# Properties predicted by machine learning for real and hypothetical materials

An O interstitial in yttrium oxide (space group Ia$\bar{3}$) (at the chemical potential limit most favorable to the defect) was studied in ML-r²SCAN with HSE06 band edges (remark: further charges may be stable), where its defect formation energy of the 0 charge state for E$_F$ at the valence band edge equals 2.04 eV.

Li incorporated on the Zn sublattice in ordered Cd$_{0.75}$Zn$_{0.25}$S (space group P$\bar{4}$3m) (at the chemical potential limit most favorable to the defect) was studied in ML-r²SCAN with HSE06 band edges (remark: further charges may be stable), where its defect formation energy of the 0 charge state for E$_F$ at the valence band edge equals 1.20 eV.

Interstitial O in Zn2OSe (space group I-42d) (in the growth that favours it most) was studied in ML-r²SCAN with HSE06 band edges (remark: further charges may be stable), where its defect formation energy of the 0 charge state for E$_F$ at the valence band edge equals 1.72 eV.

Within ML-r²SCAN with HSE06 band edges, N on Se's site in Ag2ZnSiSe4 (space group I-4) (in the growth that favours it most) (remark: further charges may be stable) is found to have a defect formation energy of the 0 charge state for E$_F$ at the valence band edge of 3.37 eV.

Pm incorporated on the La sublattice in KLaTe$_2$ (space group R$\bar{3}$m) (at the chemical potential limit most favorable to the defect) was studied in ML-r²SCAN+rVV10 with HSE06 band edges (remark: further charges may be stable), where its defect formation energy of the 0 charge state for E$_F$ at the valence band edge equals 0.02 eV.

Ni incorporated on the Mg sublattice in ordered Mg$_{0.5}$Zn$_{0.5}$Se (space group P$\bar{4}$m2) (at the chemical potential limit most favorable to the defect) was studied in ML-r²SCAN+rVV10 with HSE06 band edges (remark: further charges may be stable), where its defect formation energy of the 0 charge state for E$_F$ at the valence band edge equals 0.57 eV.

Within ML-r²SCAN with HSE06 band edges, N on As's site in Ca3Al2As4 (space group C2/c) (in the growth that favours it most) (remark: further charges may be stable) is found to have a defect formation energy of the 0 charge state for E$_F$ at the valence band edge of 1.38 eV.

Cr on In's site in Cu2InBSe4 (space group I-4) (in the growth that favours it most) was studied in ML-r²SCAN with HSE06 band edges (remark: further charges may be stable), where its defect formation energy of the 0 charge state for E$_F$ at the valence band edge equals 1.10 eV.